To the reader: each result here is what a machine-learned model estimates the named functional would give, not a calculation or measurement. Some random noise has been added.

Result for the nearest-neighbour configuration of Br occupying one Se site and vanadium substituting for Mo in single-layer MoSe₂, ML-HSE06 level, neutral complex binding energy: about 1.8 eV.
The ML-HSE06 pairing energy for neutral pair from neutral constituents (energy cost of separating the pair) for the (Si_O + Sc_i) complex in corundum (Al2O3) is about 5.46 eV.
Using ML-HSE06, we find that the E_bind for neutral pair from neutral constituents (> 0 is attractive) for Mn on Ge's site next to interstitial Ti in diamond-cubic Ge (Fd-3m) is 2.8 eV.
The capture energy (drop in energy on adding one neutral interstitial to the neutral cluster) for the complex formed when Au at an interstitial site joins the SnV complex in diamond-cubic Ge, according to ML-HSE06, is about 3.85 eV.
With the ML-HSE06 functional, the binding energy E$_{b}$ (neutral defects, positive means attraction) for a pair made of In-site Cr and In-site C in bixbyite In$_{2}$O$_{3}$ works out to -0.3 eV.
We report the ML-r2SCAN dopant segregation energy (positive if the dopant prefers the semiconductor interior to every interface site) for IrSi on SiGe(001) with a substitutional B atom at the interface (remark: an idealized interface) as about 0.06 eV.
